These calculated values have been blurred a little, so none is exact.

Q: What is the approximate r2SCAN meta-GGA grain boundary segregation free energy for Cl in the Ti matrix (T = 800 K)? A: about -0.41 eV.
The value we adopt for the approximate r2SCAN meta-GGA substitutional impurity energy on the gallium site in the bulk region of GaN, referenced to the principal interface site of Sn in place of Al or Ga at the interface of AlN on GaN(0001) (2.85×10¹⁴ per cm²) is -0.20 eV.
System: GaS on SnSb2Te4 (remark: this method failed a lab check: barrier for holes); functional: approximate r2SCAN+rVV10 with HSE06 band edges; valence band offset (SnSb2Te4 relative to GaS): 1.65 eV.
We report the approximate HSE06 hybrid DFT trap depth Ec − Et (-1/-2) for a complex of calcium at the lanthanum position and calcium at the lanthanum position in rhombohedral LaAlO3 (R-3c) as about 4.36 eV.
Turning to sample 2 of the a-Ti0.33(Si,Ge)0.67/Si0.5Ge0.5 contact stack with B in place of Si in the amorphous layer (site 2, coordination shell of 2 Ti, 1 Ge and 2 Si), the approximate HSE06 with spin–orbit coupling change in electron Schottky barrier height amounts to 0.09 eV.
For the oxygen–vacancy pair moving on the carbon sublattice in rock-salt TaC, the highest transition state energy for dopant hopping expected from approximate r2SCAN meta-GGA is 2.02 eV.
With exchange and correlation described by approximate r2SCAN+rVV10 with HSE06 band edges, the conduction band offset (AlGaAs2 relative to MgO) for the tetragonal AlGaAs2(100) [zincblende (110)]/rock-salt MgO(100) heterojunction is about -1.35 eV.
With the approximate r2SCAN+rVV10 with HSE06 band edges functional, the conduction band offset (AlF3 relative to CuGaTe2) for the rhombohedral AlF3(10-14)/tetragonal CuGaTe2(110) heterojunction works out to about 2.57 eV.
Here the valence band offset (PtSe2 relative to BiITe) for a vertical BiITe/PtSe2 heterostructure of monolayers (remark: this method failed a lab check: barrier for holes) is given by approximate r2SCAN+rVV10 with HSE06 band edges as about 0.49 eV.
When a complex of an oxygen interstitial defect and carbon at the nitrogen position in beta-Si3N4 (P63/m) is treated with approximate HSE06 hybrid DFT, the metastable trap depth Ec − Et (-1/-2) is 0.70 eV.
[approximate HSE06 hybrid DFT] The solute energy within AlN referenced to that within GaN for Te in place of N at the interface of AlN on GaN(0001) (2.85×10¹⁴ per cm²) is 1.07 eV.
